Crystal, Space group, Method, ε_2^inter(1 eV)
SbPu2N2, I4/mmm, ML-r2SCAN meta-GGA, 15.0
orthorhombic Cu2NbSr, Pmmn, ML-r2SCAN meta-GGA, 25.9
triclinic AlGe3Ni2, P1, ML-r2SCAN meta-GGA, 35.1
tetragonal Mn2Mo3Ta, P4/mmm, ML-r2SCAN meta-GGA, 54.0
tetragonal LaPt2Ta2, I4/mmm, ML-r2SCAN meta-GGA, 25.5
tetragonal Cr2Mg3PtSc6, P4/mmm, ML-r2SCAN meta-GGA, 32.3
orthorhombic Mg7TeTiZr2, Imma, ML-r2SCAN meta-GGA, 36.6
cubic BRh3Zr, Pm-3m, ML-r2SCAN meta-GGA, 25.8
monoclinic Al13B, C2/m, ML-r2SCAN meta-GGA, 104
Sr3Ga2Ni4IrRh, P2/m, ML-r²SCAN+rVV10, 32.0
orthorhombic InLa20Sc9, Cmmm, ML-r2SCAN meta-GGA, 50.2
monoclinic AuPd2Te6, C2/m, ML-r2SCAN meta-GGA, 52.3
Y2CrCu2, I4/mmm, ML-r2SCAN meta-GGA, 27.9
tetragonal CuIn2Sc2, P4/mbm, ML-r2SCAN meta-GGA, 28.7
orthorhombic B3CGa2Zr7, Ima2, ML-r2SCAN meta-GGA, 24.6
orthorhombic Ni4Pt3Sn, Pmm2, ML-r2SCAN meta-GGA, 47.1
V5Ga2Si, I4/mcm, ML-r2SCAN meta-GGA, 37.7
hexagonal BrC2GeNp4, P-6m2, ML-r2SCAN meta-GGA, 24.9
hexagonal Nb6P3V6Zr, P-62m, ML-r2SCAN meta-GGA, 52.5
tetragonal B8Fe4Ir5Mg8Ru15, P4/mbm, ML-r2SCAN meta-GGA, 36.9
trigonal Cu2InSrZn2, P-3m1, ML-r2SCAN meta-GGA, 23.9
orthorhombic N3NbZr2, Cmmm, ML-r2SCAN meta-GGA, 24.8
tetragonal AuGa2YZn, P4/nmm, ML-r2SCAN meta-GGA, 23.4
monoclinic C9Sc4V6, C2/m, ML-r2SCAN meta-GGA, 26.1
monoclinic In4K3Na21Sb4, C2/m, ML-r2SCAN meta-GGA, 16.4
orthorhombic Au2Ir2Mo5Sc2V2, Imm2, ML-r2SCAN meta-GGA, 52.8
orthorhombic CuGaSi2Y2, Fmmm, ML-r2SCAN meta-GGA, 12.1
orthorhombic GaIn5IrMg, Imm2, ML-r2SCAN meta-GGA, 52.3
Zr2NiGa, I4/mmm, ML-r2SCAN meta-GGA, 41.9
tetragonal Au4Ba2BiSn3, P-4m2, ML-r2SCAN meta-GGA, 26.5
tetragonal Au4Ba2NiPt3, P-4m2, ML-r2SCAN meta-GGA, 30.1
Ti3InSn2Rh3, P-62c, ML-r2SCAN meta-GGA, 32.5